Estimates, from a fitted model

For each compound: ML-estimated electron work function [eV]; ML-estimated enthalpy of formation ΔH_f [eV/atom]
Zn1.6Sn0.4N2 4.62 -0.09
Ga0.9In0.1P (F-43m) 5.04 -0.49
Bi1.75P0.25S2.3Se0.7 5.08 -0.31
Zr2O 3.64 -2.0
As0.9P0.1 4.65 0.00
GeO 5.52 -1.4
GdAl0.61Si1.39 3.83 -0.66
Li0.8Zn0.23Ge1.77Ga0.2N3 5.40 -0.51
Fe2Si7 4.81 -0.22
NiLa2Se4 (C2/m) 4.28 -1.7
RbMgH3 3.54 -0.35
La0.2Hf0.8B5.86 3.97 -0.43
TbO3 5.47 -2.5
SrFe2Sb2 2.89 -0.42
Ni1.2Sn0.8N2 (P6_3mc) 4.81 0.02
In2Co3Se2 4.48 -0.28